compound	symmetry	case	method	remark	result
Rh(111) on MoSi2(110) (molybdenum disilicide structure)	-	-	ML-r²SCAN+rVV10	-	equilibrium interfacial distance d<sub>0</sub> 2.05 Å
Ti<sub>3</sub>Nb<sub>3</sub>Si<sub>4</sub>	Amm2, #38	-	ML-r²SCAN	-	transverse contraction ratio 0.222
AlIn2GaP4	P-1	Sn on In's site, in the growth that favours it most	ML-r²SCAN with HSE06 band edges	further charges may be stable	E<sub>f</sub>(q = 0, E<sub>F</sub> = E<sub>VBM</sub>) 1.10 eV
Y<sub>2</sub>CuZn<sub>7</sub>	P-4m2, #115	-	ML-r²SCAN	-	imaginary part of the dielectric constant due to interband transitions at 1.5 eV 11.6